Estimates for ideal, clean interfaces

ML-predicted r²SCAN+rVV10 predicts that I4/mmm TiGa3(001) on P63/mmc Os(10-11) has a work of separation of 5.4 J/m2.
ML-predicted r²SCAN+rVV10 gives cubic LaNi2(111) on a cubic YB6(111) substrate a work of separation of 2.1 J/m2.
ML-predicted r²SCAN+rVV10 gives rhombohedral PtCoO2(0001) on a monoclinic CoGe(100) substrate a work of separation of 4.8 J/m2.
ML-predicted r²SCAN+rVV10 gives cubic Ti3AlN(100) on a cubic CaTe(100) substrate (remark: this method failed a lab check: work of separation) a work of separation of 0.8 J/m2.